Surrogate-model predictions

When NiSi(001) on SrMg(100) is calculated with ML-estimated r2SCAN+rVV10, the work of separation is 2.3 J/m².
When the PbO(001)–Al(111) interface is calculated with ML-estimated r2SCAN+rVV10 (remark: this method failed a lab check: a work of adhesion's change between two substrates), the work of separation is 0.4 J/m².
When Mn2Au(001) on VRh3(100) is calculated with ML-estimated r2SCAN+rVV10, the work of separation is 4.2 J/m².
When ZrH2(101) on Nd2O3(01-11) is calculated with ML-estimated r2SCAN+rVV10 (remark: this method failed a lab check: work of separation), the work of separation is 1.2 J/m².
When Fd-3m YIr2(111) on P63/mmc NbSe2(0001) is calculated with ML-estimated r2SCAN+rVV10, the work of separation is 2.4 J/m².
We ran ML-estimated r2SCAN+rVV10 on Pm-3m Po(100) on R-3c Ni3C(01-12) and found that its work of separation is 2.3 J/m².
When SrCaSn(100) on CaCrO4(110) is calculated with ML-estimated r2SCAN+rVV10, the work of separation is 1.5 J/m².
When Hf2S(10-10) on YOF(0001) is calculated with ML-estimated r2SCAN+rVV10 (remark: this method failed a lab check: work of separation), the work of separation is 0.7 J/m².
When CrSBr(001) on Te3SeO8(001) is calculated with ML-estimated r2SCAN+rVV10, the work of separation is 0.2 J/m².
We ran ML-estimated r2SCAN+rVV10 on I4/mmm La2BiO2(103) on Fm-3m Rh(111) and found that its work of separation is 2.2 J/m².
We ran ML-estimated r2SCAN+rVV10 on Tc(10-10) on Ti2InN(0001) and found that its work of separation is 5.2 J/m².
When NdS(100) on ZrGe(001) is calculated with ML-estimated r2SCAN+rVV10, the work of separation is 1.4 J/m².